Surrogate-model predictions

We ran ML-predicted HSE06 on interstitial N paired with interstitial Na in 3C-CSi and found that its binding energy (positive if they attract) (N_i(+1) + Na_i(+1) → N_i–Na_i(+2)) is 0.03 eV.

We ran ML-HSE06 on Hf on O's site next to Li on Hf's site in HfO2 in Pca21 (remark: shallow levels aren't counted) and found that its transition level below conduction band (+1/-1) is 2.06 eV.

When Zn interstitial migration in corundum Al2O3 in #167 (net charge 0) is calculated with ML-estimated r2SCAN, the migration barrier is 1.47 eV.